compound	method	remark	low-frequency dielectric constant
amorphous Cr oxynitride with 45% N	ML-r2SCAN meta-GGA	a learned potential made the glass	18
glassy Hf0.76Mg0.17B0.07Ox	ML-r2SCAN meta-GGA	a learned potential made the glass	17
glassy La0.48Al0.4Sc0.12Ox	ML-r2SCAN meta-GGA	a learned potential made the glass	18
glassy Y0.4Si0.24Zr0.19Al0.17O1.72	ML-r2SCAN meta-GGA	a learned potential made the glass	14